# Output of a DFT surrogate

ML-r2SCAN run on a-(Si0.71Hf0.25Ge0.04)O2 (remark: a learned potential made the glass) finished: static relative permittivity εr = 5.90
ML-r2SCAN run on La6TaTi2 (space group P6/mmm, #191), (10-11)-oriented surface finished: electron work function = 2.92 eV
ML-r2SCAN run on HgTl3K4F9 (space group P1, #1) finished: static εr = 11.8
ML-r²SCAN+rVV10 run on SnIn2O5 (space group P-1, #2) finished: predicted Eg = 1.70 eV